Values estimated by a neural network for materials that may not exist (not simulated directly)

compound	symmetry	case	functional	remark	ε(+1/0) − E_v [eV]
InSe	R3m, No. 160	I_Se	ML-hybrid DFT (HSE06)	further charges may be stable	1.18
triclinic CaGe2O5	-	Li_Ca	ML-r2SCAN with HSE06 band edges	further charges may be stable	0.40
V2O5	Pnma	F on O's site	ML-r2SCAN+rVV10 with HSE06 band edges	further charges may be stable	2.57
Ag9BS6	C2	F on Ag's site	ML-r2SCAN+rVV10 with HSE06 band edges	further charges may be stable	0.53
Bi2SSe2	R3m, No. 160	H_i	ML-hybrid DFT (HSE06)	further charges may be stable	1.09
Ba2SrO3	Immm	F on O's site	ML-r2SCAN with HSE06 band edges	further charges may be stable	3.54
Na20Si3GeP12	R3	interstitial H	ML-hybrid DFT (HSE06)	further charges may be stable	1.15
Sc2S3	Fddd	Mo on Sc's site	ML-hybrid DFT (HSE06)	further charges may be stable	1.07